Output of a DFT surrogate for materials that may not exist:

| Formula | Symmetry | Method | Absorptive part of the interband relative permittivity at 2 eV |
|---|---|---|---|
| Sr4Hf2Zr8As2N9 | I4/mmm, #139 | ML-r²SCAN+rVV10 | 8 |
| Ba2La2Zn4Ge7Rh | C2, #5 | ML-r2SCAN meta-GGA | 20 |
| ScRhCuGa | I-4m2 | ML-r2SCAN meta-GGA | 20 |
| MgZrCoIn | F-43m | ML-r2SCAN meta-GGA | 20 |
| Y3Ag2Ir2PdZn | Amm2 | ML-r2SCAN meta-GGA | 18 |
| Hf3CoAg2Ir7 | C2/m, #12 | ML-r2SCAN meta-GGA | 26 |
| ScGa2 | Pnma | ML-r2SCAN meta-GGA | 24 |
| MnSn6SbSe16 | P21/m | ML-r²SCAN+rVV10 | 5.5 |
| Hf2Al8Co5Ni5 | Pmn2_1, #31 | ML-r2SCAN meta-GGA | 18 |
| Y2AgBa9 | P4/mmm, #123 | ML-r2SCAN meta-GGA | 10 |
| LaNiPt2Al4 | R-3m, #166 | ML-r2SCAN meta-GGA | 13 |
| CaZn3SiIr6 | P-6, #174 | ML-r2SCAN meta-GGA | 22 |
| BaIrAu | Imma | ML-r2SCAN meta-GGA | 20 |
| Sc8AsSe4Te3 | R-3m, #166 | ML-r2SCAN meta-GGA | 4.7 |
| Sc13Ni15Pd5Au3 | P4/mmm, #123 | ML-r2SCAN meta-GGA | 18 |
| Au8RhGa2 | Immm, #71 | ML-r2SCAN meta-GGA | 17 |
| Se2Li3Sb | Pmm2 | ML-r2SCAN meta-GGA | 2.1 |
| Zr2AuAl | Pmmm | ML-r2SCAN meta-GGA | 16 |
| Mg7InCu6Pd2 | R3m, #160 | ML-r2SCAN meta-GGA | 9 |
| Pd12SZn3 | P4/mmm, #123 | ML-r2SCAN meta-GGA | 20 |
| NiIrGa2 | Fm-3m, #225 | ML-r2SCAN meta-GGA | 12 |
| La3In2S6 | P-31m, #162 | ML-r²SCAN+rVV10 | 1.4 |
| Sc2Ga3Al | Fmmm | ML-r2SCAN meta-GGA | 22 |
| Ta6CrIr | Cmmm, #65 | ML-r2SCAN meta-GGA | 27 |